Predictions of a model fitted to DFT for materials that may not exist (not first-principles results):

compound & symmetry & case & functional & remark & result \\
\hline
Nb4InSnC2 & P-6m2 & - & ML-r²SCAN & - & modulus of rigidity (G) 90 GPa \\
Rb2KInF6 & P21/c & (010) surface & ML-r²SCAN & - & valence band maximum below the vacuum level 7.7 eV \\
Li2PbMoBr8 & P-1 & - & ML-HSE & - & estimated VBM–CBM gap 1.0 eV \\
Ba10In2Bi3P5 & P-4 & - & ML-HSE & - & estimated VBM–CBM gap 0.8 eV \\
SnMgHf2S6 & C2/m & Vac_S[0] defect, S-rich & ML-r²SCAN & - & formation energy 3.7 eV \\
CsNaAg2Te2 & P-3m1 & Na_Ag defect & ML-DD-RSH-CAM & further charges may be stable & (+/0) defect level above the top of the valence band 0.0 eV \\
a-HfO2 covered by ScY, interfacial oxygen 2 nm⁻² & - & - & ML-r²SCAN & a learned potential made the glass; this method failed a lab check & EWF 3.3 eV \\
Nd2MgHfO6 & P21/c & (010) surface & ML-r²SCAN & 4f levels left out & valence band maximum below the vacuum level 6.1 eV \\